- interface between amorphous HfZrO4 and Ge: ML-r²SCAN with hybrid band edges (remark: a learned potential made the glass; this method failed a lab check) conduction band offset (HfZrO4 relative to Ge) 2.4 eV
- Ba6 Ca1 Cu6 Pt8 Y6 (space group P4/mbm, No. 127): ML-r²SCAN Drude plasma energy ħΩ_p 2.3 eV
- non-crystalline Ge0.12Sb0.08Te0.36S0.44: ML-r²SCAN+D3 (remark: a learned potential made the glass) formation energy -0.1 eV per atom
- SrPb2O4 (space group Pmmn): ML-r²SCAN+U heat of formation -1.7 eV per atom